# Surrogate-model predictions for materials that may not exist (not first-principles results)

Calculations on Al₂O₃ with a crystalline MoTiN₂ overlayer, with 7 O/nm² at the interface with ML-DFT-r2SCAN (remark: a learned potential made the glass; this method failed a lab check) yield an EWF of 6.16 eV.
Calculations on the N₆Pd₂V₅W₂(0001) surface (P3m1) with ML-RPBE yield a RPBE ΔE_ads(*O) of 1.80 eV.
Calculations on the I4̄2d CuInS₂(110)/Fd3̄m Ge(110) interface, coincidence cell 2 with ML-r2SCAN+rVV10 (remark: this method failed a lab check) yield a work of separation per unit area of 1.65 J/m².
Calculations on BrCaGaO₂ (C2/m) with ML-DFT-HSE06 yield an estimated band-gap energy of 4.86 eV.
With ML-r2SCAN+rVV10, we obtain for the Cmc2₁ Al₄CO₄(010)/P4₂/mnm ZnSb₂O₆(101) interface (remark: this method failed a lab check) a work of separation per unit area of 1.93 J/m².
Calculations on a-Mg₁₄.₅Sr₁₄Si₁₂.₃Ta₁.₇O₅₇.₄ with an ML model of a learned potential yield a mass density ρ_m of 3.75 g/cc.
With ML-DFT-r2SCAN, we obtain for a dilute Sc solute in fcc Mo a dissolution energy from the elemental solute of -0.09 eV.
With an ML model of a learned potential, we obtain for a-Si₃₂.₂Sc₁.₃O₆₆.₄ a mass density ρ_m of 2.21 g/cc.